Surrogate-model predictions for real and hypothetical materials (not simulated directly):

ML-DFT-r2SCAN run on (11-20) hexagonal Na5O3Cu surface (space group P-62m) finished: E_surf = 0.51 J/m^2
ML-DFT-r2SCAN run on (10-1) monoclinic In4PtSi4 surface (space group C2/m) finished: E_surf = 0.57 J/m^2
ML-r2SCAN+rVV10 run on Cu6Bi2O (space group Amm2), (011) surface finished: E_surf = 0.80 J/m^2
ML-DFT-r2SCAN run on (121) orthorhombic Sr2YZn2AlO7 surface (space group Ima2) finished: E_surf = 1.24 J/m^2